Estimates for ideal, clean interfaces

Task: estimate the ML-r2SCAN+rVV10 result for CrO2(100)/RuO2(110).
Answer: W_sep 1.79 J/m2

Task: estimate the ML-r2SCAN+rVV10 result for Au(110)/ferroelectric orthorhombic HfO2(110) (remark: this method failed a lab check: work of separation).
Answer: W_sep 1.17 J/m2

Task: estimate the ML-r2SCAN+rVV10 result for CuZn(110) on OsO2(110) (rutile structure) (remark: this method has passed no lab check, and failed one on pairs that react).
Answer: W_sep 1.95 J/m2

Task: estimate the ML-r2SCAN+rVV10 result for TmIn3(110)/TaB2(10-12).
Answer: W_sep 2.85 J/m2

Q: What does ML-r2SCAN+rVV10 give for CaNb2O4(010)/MgNb2O6(100)?
A: The W_sep is 3.12 J/m2.

Task: estimate the ML-r2SCAN+rVV10 result for Fd-3m ZnAl2S4(100) on Pca21 ZrO2(100).
Answer: W_sep 0.97 J/m2

Q: What does ML-r2SCAN+rVV10 give for Ca3VN3(001)/CuGaSe2(110)?
A: The W_sep is 1.3 J/m2.

Q: What does ML-r2SCAN+rVV10 give for C2/c V2Se9(110) on P63/mmc MoS2(0001)?
A: The W_sep is 0.17 J/m2.

Q: What does ML-r2SCAN+rVV10 give for ScAl3(111)/AlGaAs2(100) [zincblende (110)] (remark: this method failed a lab check: work of separation)?
A: The W_sep is 1.47 J/m2.

Q: What does ML-r2SCAN+rVV10 give for P3221 SiO2(10-10) on P3121 GaPO4(0001)?
A: The W_sep is 2.38 J/m2.

Task: estimate the ML-r2SCAN+rVV10 result for P63/mmc Hf3Al3C5(0001) on P63/mmc V2AlC(10-10).
Answer: W_sep 1.81 J/m2

Q: What does ML-r2SCAN+rVV10 give for RbSmSe2(10-11)/LaP(100)?
A: The W_sep is 0.45 J/m2.

Q: What does ML-r2SCAN+rVV10 give for Ni3P(110)/V2B3(111)?
A: The W_sep is 3.64 J/m2.

Q: What does ML-r2SCAN+rVV10 give for Pd16S7(110)/CrSi2(10-10) (remark: this method failed a lab check: work of separation)?
A: The W_sep is 3.82 J/m2.

Task: estimate the ML-r2SCAN+rVV10 result for Hf3Ge2(111)/As2Te3(001) (remark: this method failed a lab check: work of separation).
Answer: W_sep 2.53 J/m2

Q: What does ML-r2SCAN+rVV10 give for P-4m2 AlGaAs2(100) [zincblende (110)] on I-42m Cu2CdSnS4(001)?
A: The W_sep is 0.54 J/m2.

Q: What does ML-r2SCAN+rVV10 give for Fm-3m SrF2(111) on F-43m GaSb(110)?
A: The W_sep is 0.26 J/m2.

Task: estimate the ML-r2SCAN+rVV10 result for Co2FeAl(111)/GaP(111)A (remark: this method failed a lab check: work of separation).
Answer: W_sep 3.18 J/m2

Q: What does ML-r2SCAN+rVV10 give for CrO2(101)/Mg(0001)?
A: The W_sep is 2.7 J/m2.

Q: What does ML-r2SCAN+rVV10 give for a CuPd(110) coating on TaN(11−20) (ε-TaN structure) (remark: this method has passed no lab check, and failed one on pairs that react)?
A: The W_sep is 2.2 J/m2.

Task: estimate the ML-r2SCAN+rVV10 result for Fd-3m HfMo2(100) on Fm-3m Ca(100).
Answer: W_sep 2.61 J/m2

Q: What does ML-r2SCAN+rVV10 give for Cmcm HfSi2(010) on Fm-3m YSe(100)?
A: The W_sep is 1.99 J/m2.

Q: What does ML-r2SCAN+rVV10 give for hexagonal La(0001)/SrHg(110)?
A: The W_sep is 1.48 J/m2.

Task: estimate the ML-r2SCAN+rVV10 result for Fe(110)/NbGa3(101).
Answer: W_sep 3.78 J/m2